Estimated by a model fitted to DFT

According to ML-predicted r2SCAN+rVV10, hexagonal Ru(10-11)/rhombohedral InF3(0001) (remark: this method failed a lab check: work of separation) has a work of separation of 0.96 J/m².

According to ML-predicted r2SCAN+rVV10, hexagonal V2AlC(0001)/hexagonal Zr5Si3(0001) has a work of separation of 4.3 J/m².

At the ML-predicted r2SCAN+rVV10 level, tetragonal MoO2(001)/cubic RbCaF3(100) (remark: this method failed a lab check: work of separation) shows a work of separation of 1.13 J/m².

According to ML-predicted r2SCAN+rVV10, B2 TbMg(110)/hexagonal YCu5(10-10) has a work of separation of 2.36 J/m².

At the ML-predicted r2SCAN+rVV10 level, I4/mmm ZrH2(101) on C2/m CuAl(001) shows a work of separation of 2.23 J/m².

At the ML-predicted r2SCAN+rVV10 level, tetragonal Mo2B(101)/hexagonal Cd(0001) shows a work of separation of 2.27 J/m².

According to ML-predicted r2SCAN+rVV10, a Fe(110)/BiOCl(001) stack (remark: this method failed a lab check: a work of adhesion's change between two substrates) has a work of separation of 0.71 J/m².

At the ML-predicted r2SCAN+rVV10 level, tetragonal PtS(101)/tetragonal Zr3GeO8(001) shows a work of separation of 0.9 J/m².

At the ML-predicted r2SCAN+rVV10 level, L12 NbRh3(100)/hexagonal Be(10-10) shows a work of separation of 4.81 J/m².

At the ML-predicted r2SCAN+rVV10 level, tetragonal Ba2SnO4(001)/cubic RbF(100) shows a work of separation of 0.76 J/m².

According to ML-predicted r2SCAN+rVV10, L12 NbIr3(110)/cubic K2PdCl6(110) (remark: this method failed a lab check: work of separation) has a work of separation of 2.15 J/m².

According to ML-predicted r2SCAN+rVV10, orthorhombic Ca2Sn(100)/HfO2(001) [Pbca] has a work of separation of 1.28 J/m².

At the ML-predicted r2SCAN+rVV10 level, Pm-3n Mo3Si(110) on P4/mmm TiAlN2(110) [rock salt (100)] shows a work of separation of 2.68 J/m².

According to ML-predicted r2SCAN+rVV10, tetragonal BaTiO3(100)/cubic ZnAl2O4(100) has a work of separation of 2.37 J/m².

At the ML-predicted r2SCAN+rVV10 level, a Na(110)/SnO2(101) stack (remark: this method failed a lab check: a work of adhesion's change between two substrates) shows a work of separation of 2.12 J/m².

According to ML-predicted r2SCAN+rVV10, anti-ThCr2Si2-type Gd2BiO2(103)/cubic La(100) has a work of separation of 2.01 J/m².